At the ML-DFT-r2SCAN level, a-SiO2 with a Co3W overlayer (remark: a learned potential made the glass; this method failed a lab check) shows an effective work function of 4.26 eV.

At the ML-DFT-r2SCAN level, Ba3Pb on amorphous ZrO2 (remark: a learned potential made the glass; this method failed a lab check) shows an effective work function of 3.51 eV.

According to ML-DFT-r2SCAN, a-Al2O3 with a FeZn overlayer, with 4.5 O/nm² at the interface (remark: a learned potential made the glass; this method failed a lab check) has an effective work function of 4.76 eV.

According to ML-DFT-r2SCAN, crystalline CuRh on amorphous HfO2 (remark: a learned potential made the glass; this method failed a lab check) has an effective work function of 4.80 eV.

At the ML-DFT-r2SCAN level, a-HfO2 with a HfPb overlayer, with 4.5 O/nm² at the interface (remark: a learned potential made the glass; this method failed a lab check) shows an effective work function of 3.74 eV.

At the ML-DFT-r2SCAN level, a-HfO2 with an Al3Pt overlayer (remark: a learned potential made the glass; this method failed a lab check) shows an effective work function of 3.46 eV.

At the ML-DFT-r2SCAN level, a-HfO2 with a crystalline MoAlC2 overlayer (remark: a learned potential made the glass; this method failed a lab check) shows an effective work function of 3.87 eV.

At the ML-DFT-r2SCAN level, a-Al2O3 with a largely disordered AuRu overlayer (remark: a learned potential made the glass; this method failed a lab check) shows an effective work function of 5.03 eV.

At the ML-DFT-r2SCAN level, LaBe on amorphous HfO2 (remark: a learned potential made the glass; this method failed a lab check) shows an effective work function of 3.30 eV.

According to ML-DFT-r2SCAN, a-HfO2 with a Re3Bi overlayer (remark: a learned potential made the glass; this method failed a lab check) has an effective work function of 4.39 eV.

According to ML-DFT-r2SCAN, a-Al2O3 with a Hf3Ga overlayer, with 7 O/nm² at the interface (remark: a learned potential made the glass; this method failed a lab check) has an effective work function of 3.63 eV.

According to ML-DFT-r2SCAN, a-Al2O3 with an Y overlayer (remark: a learned potential made the glass; this method failed a lab check) has an effective work function of 3.43 eV.

According to ML-DFT-r2SCAN, largely disordered Tl3Zr on amorphous ZrO2 (remark: a learned potential made the glass; this method failed a lab check) has an effective work function of 3.67 eV.

At the ML-DFT-r2SCAN level, a-HfO2 with a Pb3Sc overlayer (remark: a learned potential made the glass; this method failed a lab check) shows an effective work function of 3.56 eV.

According to ML-DFT-r2SCAN, HfRe on amorphous Al2O3 (remark: a learned potential made the glass; this method failed a lab check) has an effective work function of 3.67 eV.

At the ML-DFT-r2SCAN level, a-SiO2 with a Mo3Pt overlayer (remark: a learned potential made the glass; this method failed a lab check) shows an effective work function of 4.27 eV.

According to ML-DFT-r2SCAN, a-HfSiO4 with a Hf3Ta overlayer (remark: a learned potential made the glass; this method failed a lab check) has an effective work function of 3.94 eV.

According to ML-DFT-r2SCAN, a-Al2O3 with a ReTa overlayer (remark: a learned potential made the glass; this method failed a lab check) has an effective work function of 3.93 eV.

At the ML-DFT-r2SCAN level, a-HfO2 with a La3Ti overlayer (remark: a learned potential made the glass; this method failed a lab check) shows an effective work function of 3.30 eV.

According to ML-DFT-r2SCAN, a-ZrO2 with an AlSr overlayer (remark: a learned potential made the glass; this method failed a lab check) has an effective work function of 3.55 eV.

At the ML-DFT-r2SCAN level, a-HfO2 with a Ru3Rh overlayer (remark: a learned potential made the glass; this method failed a lab check) shows an effective work function of 4.45 eV.

According to ML-DFT-r2SCAN, a-SiO2 with a largely disordered TiAl overlayer (remark: a learned potential made the glass; this method failed a lab check) has an effective work function of 3.89 eV.

At the ML-DFT-r2SCAN level, a-HfO2 with a LuNb overlayer (remark: a learned potential made the glass; this method failed a lab check) shows an effective work function of 3.32 eV.

According to ML-DFT-r2SCAN, a-Al2O3 with a Ni3Ru overlayer, with 2 O/nm² at the interface (remark: a learned potential made the glass; this method failed a lab check) has an effective work function of 4.89 eV.

At the ML-DFT-r2SCAN level, a-ZrO2 with a crystalline Tc3Mo overlayer (remark: a learned potential made the glass; this method failed a lab check) shows an effective work function of 4.17 eV.

At the ML-DFT-r2SCAN level, a-Al2O3 with a CuPt overlayer (remark: a learned potential made the glass; this method failed a lab check) shows an effective work function of 4.93 eV.

At the ML-DFT-r2SCAN level, a-HfO2 with an Al3Pt overlayer, with 4.5 O/nm² at the interface (remark: a learned potential made the glass; this method failed a lab check) shows an effective work function of 3.53 eV.

According to ML-DFT-r2SCAN, a-ZrO2 with a Pt3Mo overlayer, with 7 O/nm² at the interface (remark: a learned potential made the glass; this method failed a lab check) has an effective work function of 5.65 eV.

At the ML-DFT-r2SCAN level, Tl3Cu on amorphous HfSiO4 (remark: a learned potential made the glass; this method failed a lab check) shows an effective work function of 4.03 eV.

At the ML-DFT-r2SCAN level, crystalline Nb3ZrN4 on amorphous SiO2 (remark: a learned potential made the glass; this method failed a lab check) shows an effective work function of 4.09 eV.

At the ML-DFT-r2SCAN level, a-Al2O3 with a crystalline Y3Zn overlayer (remark: a learned potential made the glass; this method failed a lab check) shows an effective work function of 3.35 eV.

According to ML-DFT-r2SCAN, a-HfO2 with a NiOs overlayer (remark: a learned potential made the glass; this method failed a lab check) has an effective work function of 4.37 eV.